Rough figures, taken from calculations and perturbed at random.

Turning to a complex of a germanium substitutional on zirconium and a carbon substitutional on oxygen in monoclinic ZrO2 (remark: some electrons of C_O–Ge_Zr(-4) may be the host's own), the approximate DFT-HSE06 metastable (3-/4-) level relative to the valence band maximum amounts to about 4.74 eV.
For the metastable (4+/3+) level relative to the valence band maximum of F on O's site next to N on O's site in HfZrO4 (Pc, an ordered alloy), approximate DFT-HSE06 yields about 1.6 eV.
The predicted metastable (2-/3-) level relative to the valence band maximum for a complex of an oxygen interstitial and hydrogen in an interstitial position in monoclinic ZrO2 (No. 14), using approximate DFT-HSE06, is 2.28 eV.
Approximate DFT-HSE06 puts the metastable (-/2-) level relative to the valence band maximum for a complex of a zirconium substitutional on aluminum and a silicon substitutional on aluminum in corundum (Al2O3) at 7.5 eV.
For an oxygen vacancy in θ-Al2O3, approximate DFT-r2SCAN gives the metastable (2+/+) level relative to the valence band maximum as about 3.15 eV.
As for a zirconium vacancy in zircon (ZrSiO4), the metastable (2-/3-) level relative to the valence band maximum with approximate DFT-r2SCAN comes out at about 1.16 eV.
With approximate DFT-r2SCAN, the metastable (0/-) level relative to the valence band maximum for a vacancy of O next to interstitial H in θ-Al2O3 (C2/m) is 4.3 eV.
The metastable (0/-) level relative to the valence band maximum obtained with approximate DFT-r2SCAN for a complex of hydrogen in an interstitial position and an oxygen substitutional on fluorine in alpha-CaF2 is 7.6 eV.
In this work, the metastable (0/-) level relative to the valence band maximum for a complex of hydrogen in an interstitial position and an aluminum vacancy in rhombohedral perovskite AlLaO3 (remark: the host may rearrange around v_Al–H_i(0)) at the approximate DFT-r2SCAN level is 0.18 eV.
Note that the approximate DFT-HSE06 metastable (3+/2+) level relative to the valence band maximum for N on O's site in ZrSiO4 (I41/amd) is 0.9 eV.
For a complex of a gallium vacancy and an aluminum substitutional on zinc in indium gallium zinc oxide InGaZnO4 (No. 10, an ordered alloy) (remark: Al_Zn–v_Ga can rearrange into a lower defect), we find the approximate DFT-r2SCAN metastable (0/-) level relative to the valence band maximum to be 0.46 eV.
The entry for a complex of a nitrogen vacancy and a lithium substitutional on gallium in hexagonal GaN records the approximate DFT-r2SCAN metastable (+/0) level relative to the valence band maximum as 1.24 eV.
The approximate DFT-r2SCAN number for the metastable (2-/3-) level relative to the valence band maximum of a complex of a lithium substitutional on beryllium and a boron substitutional on beryllium in bromellite (BeO) is about 8.6 eV.
In the case of F on O's site next to La on Zr's site in ZrSiO4 (I41/amd) (remark: F_O–La_Zr(-2) has rearranged away from the named sites; the host may rearrange around F_O–La_Zr(-2)), the metastable (-/2-) level relative to the valence band maximum from approximate DFT-r2SCAN is about 4.17 eV.
If approximate DFT-r2SCAN is used for a complex of a hafnium vacancy and a tin substitutional on hafnium in monoclinic HfO2 (remark: Sn_Hf–v_Hf(-4) may not be converged; Sn_Hf–v_Hf can rearrange into a lower defect), the resulting metastable (4-/5-) level relative to the valence band maximum is 4.55 eV.
In this work, the metastable (2-/3-) level relative to the valence band maximum for a complex of an oxygen vacancy and a carbon substitutional on oxygen in ordered Hf0.5Zr0.5O2 (No. 7, an ordered alloy) at the approximate DFT-r2SCAN level is about 4.29 eV.
For C on O's site next to Ga on Al's site in alpha-Al2O3 (R-3c) (remark: C_O–Ga_Al(+6) may not be converged), we find the approximate DFT-HSE06 metastable (6+/5+) level relative to the valence band maximum to be 1.1 eV.
